compound & space group & system & functional & remark & (0/−) defect level above the top of the valence band [eV] \\
\hline
MgTiO3 & R3c & Li on Mg's site & ML-HSE06 & further charges may be stable & 0.80 \\
InAl3N4 & Cm & Mg on In's site & ML-HSE06 & further charges may be stable & 0.51 \\
CdSnAsP & I2$_1$2$_1$2$_1$ & N incorporated on the As sublattice (N$_\text{As}$) & ML-HSE06 & further charges may be stable & 1.00 \\
HgCdTeSe & R3m & Li on Cd's site & ML-r²SCAN+rVV10 with HSE06 band edges & further charges may be stable & 0.02 \\
Ba$_3$P$_2$Se$_8$ & P2$_1$/c & K incorporated on the Ba sublattice (K$_\text{Ba}$) & ML-r²SCAN+rVV10 with HSE06 band edges & further charges may be stable & 0.29 \\
Np(P2S6)2 & I41/a & S vacancy & ML-HSE06 & further charges may be stable & 2.27 \\
LuBiO$_3$ (lutetium bismuth oxide) & Pnma & Cr incorporated on the Lu sublattice (Cr$_\text{Lu}$) & ML-HSE06 & further charges may be stable & 2.39 \\
ordered Cd$_{0.75}$Zn$_{0.25}$Te & P$\bar{4}$3m & Li incorporated on the Cd sublattice (Li$_\text{Cd}$) & ML-HSE06 & further charges may be stable & 0.06 \\
ordered Mg$_{0.4}$Cd$_{0.6}$Te$_{0.2}$S$_{0.8}$ & I$\bar{4}$m2 & Ag incorporated on the Cd sublattice (Ag$_\text{Cd}$) & ML-r²SCAN+rVV10 with HSE06 band edges & further charges may be stable & 0.43 \\
Ag$_3$Cu$_3$P$_2$S$_8$ & P1 & Cu vacancy (V$_\text{Cu}$) & ML-r²SCAN with HSE06 band edges & further charges may be stable & 0.11 \\
ScIn$_3$Se$_6$ (scandium indium selenide) & Pm & In vacancy (V$_\text{In}$) & ML-r²SCAN+rVV10 with HSE06 band edges & further charges may be stable & 0.39 \\
monoclinic Li2CeSe3 & No. 12 & vacant selenium site & ML-r²SCAN with HSE06 band edges & further charges may be stable & 1.77 \\